In place of calculations or measurements, all entries below give a machine-learned model's estimate of what the named method would yield. Some random noise has been added.

The value we adopt for the ML-DFT-HSE06 pair binding energy for neutral pair from neutral constituents (> 0 is attractive) of the Ba–N complex (Ba_Si–N_i) in silicon is 2.1 eV.
Within the ML-DFT-HSE06 approximation, the interstitial detachment energy (cost of moving the added interstitial far from the cluster, all species neutral) for the Mn interstitial held at the B4V cluster in diamond cubic Si (Fd-3m) takes the value 2.13 eV.
The ML-DFT-HSE06 functional places the binding energy (positive if they attract) (between neutral defects) for interstitial Hf next to interstitial Na in zinc-blende SiGe (F-43m, an ordered alloy) at 0.5 eV.
For the binding energy (positive if they attract) (between neutral defects) for the P–Cl complex (P(Ge)–Cl(i)) in Ge (germanium), the ML-DFT-HSE06 value is 0.0 eV.
The ML-DFT-HSE06 E$_{b}$ (neutral defects, positive = bound) for an Al–Cl defect pair (Al$_{Si}$–Cl$_{i}$) in Si is 1.22 eV.
Q: What is the ML-DFT-HSE06 interstitial-to-cluster binding energy for Ge containing an interstitial Pt atom attached to a cluster of four Si substituted next to a vacancy (remark: all defects neutral)? A: 5.12 eV.
In ML-DFT-HSE06, the interstitial binding energy (relative to the existing neutral cluster and a distant neutral interstitial, positive if bound) associated with the AsV cluster in germanium after capturing an interstitial Mn atom is 3.5 eV.
The ML-DFT-HSE06 data give the binding energy of the complex (neutral pair from neutral constituents, energy released on pairing) for the fluorine-nitrogen pair (F(Si)–N(Si)) in zinc-blende SiGe (ordered alloy) as about 1.2 eV.
The table lists the ML-DFT-HSE06 total complex binding energy (summed formation energies of the neutral constituents minus that of the neutral cluster) for a dopant-vacancy complex of composition S3SbV in diamond cubic silicon (Fd$\bar{3}$m) as about 9.72 eV.
Evaluating the binding energy of the added interstitial for the vacancy-dopant cluster Be2V in diamond cubic Si (Fd-3m) after capturing the S interstitial (remark: all defects neutral) with ML-DFT-HSE06 gives 6.3 eV.
Here the stepwise interstitial binding energy for a single Zr interstitial bound to a cluster of two Sb substituted next to a vacancy in α-germanium (remark: all defects neutral) is given by ML-DFT-HSE06 as about 1.9 eV.
If you need the binding energy of the complex (neutral defects, > 0 is attractive) for a F–Co defect pair (F_Ge–Co_i) in zinc blende SiGe (an ordered alloy), ML-DFT-HSE06 gives 2.2 eV.
